## monoclinic CoSrBaO4 [P21/m, #11]
ML-r2SCAN+U results
predicted band gap volume deformation potential: 0.78 eV

## orthorhombic Cu2Tm2O5 [Pna21, #33]
ML-r2SCAN meta-GGA results
remark: 4f levels left out
predicted band gap volume deformation potential: -0.47 eV

## monoclinic NV3O9 [Cc, #9]
ML-r2SCAN+U results
predicted band gap volume deformation potential: 0.14 eV

## orthorhombic Gd3SbO7 [C2221, #20]
ML-r2SCAN meta-GGA results
predicted band gap volume deformation potential: -3.98 eV

## orthorhombic Cd2NF [C2221, #20]
ML-r2SCAN meta-GGA results
predicted band gap volume deformation potential: -0.69 eV

## trigonal ScAgCs2Br6 [P-31m, #162]
ML-r2SCAN+rVV10 results
predicted band gap volume deformation potential: 1.16 eV

## Na3SeO4Cl [P4/nmm]
ML-r2SCAN meta-GGA results
predicted band gap volume deformation potential: -1.75 eV

## triclinic Y2P3PtAu2O16 [P1, #1]
ML-r2SCAN meta-GGA results
predicted band gap volume deformation potential: -0.47 eV

## monoclinic Ga16BeMg7Te32 [C2/m, #12]
ML-r2SCAN+rVV10 results
predicted band gap volume deformation potential: 0.22 eV

## cubic ordered CdTe0.875Se0.125 [F-43m, #216]
ML-r2SCAN+rVV10 results
predicted band gap volume deformation potential: -2.40 eV

## orthorhombic ZnBa2SbP [Cmc21, #36]
ML-r2SCAN+rVV10 results
predicted band gap volume deformation potential: 1.13 eV